{"formula": "MgInCl3", "sg": "Pnma, orthorhombic", "xc": "ML-HSE06", "estimated band gap [eV]": 3.32}
{"formula": "Nb2Mo3O14", "sg": "Pm, monoclinic", "xc": "an ML model of an optimally tuned hybrid", "estimated band gap [eV]": 3.47}
{"formula": "Ba2BiAlTe6", "sg": "Pnma, orthorhombic", "xc": "ML-HSE06", "estimated band gap [eV]": 1.08}
{"formula": "BeBPSe", "sg": "Pmn21, orthorhombic", "xc": "ML-HSE06", "estimated band gap [eV]": 2.28}
{"formula": "C4H12NiO9", "sg": "Cc", "xc": "ML-HSE06", "estimated band gap [eV]": 5.58}
{"formula": "BaCa2AlO4F", "sg": "P-1, triclinic", "xc": "ML-HSE06", "estimated band gap [eV]": 6.28}
{"formula": "NaTl3Te3Au6Cl12", "sg": "C2/m, monoclinic", "xc": "ML-HSE06", "estimated band gap [eV]": 2.47}
{"formula": "Cs2SrYbSb2", "sg": "P-4m2, tetragonal", "xc": "ML-HSE06", "estimated band gap [eV]": 1.73}
{"formula": "Ti15Te3S2N5", "sg": "P2/m, monoclinic", "xc": "ML-HSE06", "estimated band gap [eV]": 0.00}
{"formula": "ScOF2", "sg": "P1", "xc": "ML-HSE06", "estimated band gap [eV]": 4.80}
{"formula": "CuAu2O4", "sg": "Fddd, orthorhombic", "xc": "ML-DD-r2SCANH with spin-orbit coupling", "estimated band gap [eV]": 2.38}
{"formula": "Sr4MgTa10O30", "sg": "Imm2", "xc": "ML-HSE06", "estimated band gap [eV]": 4.28}
{"formula": "BiBrCl4", "sg": "Pbca", "xc": "ML-DD-RSH-CAM with spin-orbit coupling", "estimated band gap [eV]": 4.19}
{"formula": "Sr3In2As4", "sg": "Pnnm, orthorhombic", "xc": "ML-HSE06", "estimated band gap [eV]": 0.82}
{"formula": "Na3Ta2In2Cu21Cl42", "sg": "P4mm, tetragonal", "xc": "ML-HSE06", "estimated band gap [eV]": 1.53}
{"formula": "Dy5Al3O12", "sg": "Ia-3d", "xc": "ML-HSE06", "remark": "4f levels left out", "estimated band gap [eV]": 5.65}